Output of a DFT surrogate for possibly hypothetical materials:

Calculations on tetragonal Sr6N2Te3 (I4/mmm, #139) with ML-r2SCAN+rVV10 yield a formation energy of -1.47 eV per atom. Calculations on orthorhombic BiMo2O7 (Pnma, #62) with ML-r2SCAN+rVV10 yield a formation energy of -1.95 eV per atom. With ML-r²SCAN, we obtain for monoclinic NaBaScSi2O7 (P2_1/m, #11) a formation energy of -3.22 eV per atom. With ML-r²SCAN, we obtain for monoclinic Ba4Ca4La3Sc (C2/m, #12) a formation energy of 0.08 eV per atom. With ML-r2SCAN+rVV10, we obtain for Ba2EuAlO5 (P21) a formation energy of -3.20 eV per atom. With ML-r2SCAN+rVV10, we obtain for triclinic C8H14Cl2Sb10 (P-1, #2) a formation energy of -0.08 eV per atom. With ML-r2SCAN+rVV10, we obtain for NaTlBi4 (Cmcm) a formation energy of -0.05 eV per atom. With ML-r²SCAN, we obtain for PtSnO4 (P2/m) a formation energy of -1.19 eV per atom. With ML-r²SCAN, we obtain for Cu3NbO4 (P2/c) a formation energy of -1.50 eV per atom. With ML-r²SCAN, we obtain for Tb2Fe3Al (R-3m) a formation energy of -0.12 eV per atom. With ML-r2SCAN+rVV10, we obtain for rhombohedral Na2LaBaSiTeSe3 (R3m, #160) a formation energy of -1.55 eV per atom. Calculations on hexagonal Y4Sc2Ni3Se12 (P6_3/mmc, #194) with ML-r2SCAN+rVV10 yield a formation energy of -1.52 eV per atom. With ML-r2SCAN+rVV10, we obtain for hexagonal TlLi3Sr4Sb3 (P-6m2, #187) a formation energy of -0.95 eV per atom. Calculations on tetragonal Ni2Co5AgB2 (P4/mbm, #127) with ML-r²SCAN yield a formation energy of 0.03 eV per atom. With ML-r²SCAN, we obtain for orthorhombic Sc4LiTe (Pnma, #62) a formation energy of -0.42 eV per atom. With ML-r²SCAN, we obtain for orthorhombic Sc3TaCr2Si3 (Pnma, #62) a formation energy of -0.57 eV per atom. Calculations on Au11Ir2 (I-43m) with ML-r²SCAN yield a formation energy of 0.17 eV per atom. Calculations on Cs3TcN3 (C2/m) with ML-r2SCAN+rVV10 yield a formation energy of -0.41 eV per atom. Calculations on monoclinic PtGeSe3 (C2/m, #12) with ML-r2SCAN+rVV10 yield a formation energy of -0.33 eV per atom. Calculations on tetragonal Zr6ScTi12Cr2Ga6 (P4/mmm, #123) with ML-r²SCAN yield a formation energy of -0.26 eV per atom. With ML-r²SCAN, we obtain for triclinic Na3LuTa3W4N15 (P-1, #2) a formation energy of -0.86 eV per atom. With ML-r²SCAN, we obtain for monoclinic Ag2Ga5Al5 (Pm, #6) a formation energy of 0.07 eV per atom. With ML-r²SCAN, we obtain for Hf2Ta2C3 (C2/m) a formation energy of -0.88 eV per atom. Calculations on Y2TeS2 (Immm) with ML-HSE yield a formation energy of -2.11 eV per atom.